Rough figures, taken from calculations and perturbed at random

With approximate HSE06, we obtain for one Al atom in place of a host Zr atom next to Ti on the Hf sublattice in HfZrO4 (Pc) (an ordered alloy) a transition level for 0/-1 relative to the VBM of 0.99 eV.

With approximate HSE06, we obtain for the first-neighbour pair formed by one In atom in place of a host Hf atom and the H interstitial in monoclinic HfO2 a binding energy with the Fermi level at the conduction band's bottom of -0.2 eV.

With approximate HSE06, we obtain for the V_C-V_Si complex in 4H-SiC (remark: v_Si can rearrange into a lower defect) a binding energy (positive if they attract) (v_C(0) + v_Si(-3) → v_C–v_Si(-3)) of 3.07 eV.